Estimates, from a fitted model

Columns: ML-estimated enthalpy of formation from the elements [eV/at.]; ML-estimated point of fusion [K]; ML-estimated volume per atom V₀ [Å³]; ML-estimated bulk modulus [GPa]
Cl4H3Rb, -1.12 303 23.1 9.4
Mg2N3, -0.37 1208 11.42 87
SiPd5, -0.41 1487 14.40 182
EuFe2, 0.00 1254 17.47 81
SrCr2F12, -2.67 583 13.72 25.1
PBrH8N4, -0.37 493 10.83 17.1
Rb0.776Cs0.024Fe1.6SeS, -0.82 1162 24.3 24.4
CaAs2H24O18, -1.24 543 9.10 27.3
Li2PrMg, -0.06 717 24.8 25.5
TaI5, -0.47 659 38.6 11.2
CeMnO3, -2.99 2020 12.09 138
As3Ti4, -0.99 1978 16.37 128
SmNi3Si2, -0.72 1687 14.40 136
Cs2Sn0.98Te0.02Cl6, -1.78 817 31.0 9.9
NaClO2F2, -1.02 386 14.66 18.0
K9ScAl3P7, -0.77 1129 28.0 25.9
TmMoB4, -0.71 2590 10.33 226
GdP2Ni, -1.09 1712 16.65 108
YbTl3, -0.31 1001 26.4 43.7
ZrSb, -0.90 1982 23.9 95
Pd0.05Ru0.95S1.97, -0.68 1811 14.74 187
strontium sulfite, -2.45 1249 14.30 57
FeAg2SnO4, -1.17 1312 13.74 120
LiNiO, -1.38 1332 10.23 95